A fitted model's guesses for materials that may not exist (not simulated directly)

ML-r2SCAN+rVV10 gives SnLi4I6 (P4/mnc, no. 128) a bulk modulus B of 20 GPa.
ML-r2SCAN meta-GGA predicts that CrMo2B4 (Immm) has a bulk modulus B of 290 GPa.
ML-r2SCAN meta-GGA predicts that Ta7Ba8O24 (P3m1, no. 156) has a bulk modulus B of 128 GPa.
ML-r2SCAN+rVV10 gives Mn2Te3SeS12 (C2/m, no. 12) a bulk modulus B of 23 GPa.
ML-r2SCAN meta-GGA predicts that Pd2Ni9Ti (P4/nmm, no. 129) has a bulk modulus B of 205 GPa.
ML-r2SCAN meta-GGA predicts that HfZrNiRh (F-43m) has a bulk modulus B of 166 GPa.
ML-r2SCAN meta-GGA predicts that Cu16Ni47Dy (I4/mmm, no. 139) has a bulk modulus B of 200 GPa.
ML-r2SCAN meta-GGA predicts that Ir2NiSc3 (P-3m1, no. 164) has a bulk modulus B of 156 GPa.
ML-r2SCAN meta-GGA predicts that TiGa8 (I4/mmm) has a bulk modulus B of 76 GPa.
ML-r2SCAN meta-GGA gives NbZr3Hf (P-1, no. 2) a bulk modulus B of 100 GPa.
ML-r2SCAN meta-GGA predicts that SrBa5 (C2/m, no. 12) has a bulk modulus B of 9 GPa.
ML-r2SCAN+rVV10 gives In3ScTe4 (R-3m, no. 166) a bulk modulus B of 39 GPa.
ML-r2SCAN meta-GGA gives Cs2BaAu4 (Immm) a bulk modulus B of 21 GPa.
ML-r2SCAN meta-GGA predicts that Zr3YNdS9 (I4/mmm, no. 139) has a bulk modulus B of 81 GPa.
ML-r2SCAN meta-GGA gives Lu2Ni3Al (P6/mmm) a bulk modulus B of 118 GPa.
ML-r2SCAN+rVV10 gives ThSb2 (P4/nmm, no. 129) a bulk modulus B of 79 GPa.
ML-r2SCAN meta-GGA predicts that Rh3Fe2Pt (P4/mmm, no. 123) has a bulk modulus B of 226 GPa.
ML-r2SCAN meta-GGA predicts that PdMnMg4La2 (Amm2, no. 38) has a bulk modulus B of 45 GPa.
ML-r2SCAN meta-GGA gives Ta32Ti7FeRu35Rh5 (P4/mmm) a bulk modulus B of 260 GPa.
ML-r2SCAN meta-GGA predicts that OAu (P222, no. 16) has a bulk modulus B of 74 GPa.
ML-r2SCAN meta-GGA predicts that Au3Ag12CuCd3Zn (Pmmm, no. 47) has a bulk modulus B of 105 GPa.
ML-r2SCAN meta-GGA gives IrCoF6 (R-3, no. 148) a bulk modulus B of 37 GPa.
ML-r2SCAN meta-GGA predicts that Ca5Zr2 (R-3) has a bulk modulus B of 26 GPa.